Machine-learning estimates, not calculations

HfO2 [P21/c], W migration by the interstitial mechanism, monoclinic, charge +4 by surrogate HSE06 -> migration barrier 2.64 eV
zinc-blende gallium arsenide [F-43m, No. 216], silver atom occupying a gallium lattice site complexed with a silver atom occupying a gallium lattice site (Ag_Ga–Ag_Ga) by ML-estimated HSE06 -> binding energy of the complex ((Ag_Ga–Ag_Ga)^3- formed from Ag_Ga^2- + Ag_Ga^1-, positive = bound) -0.3 eV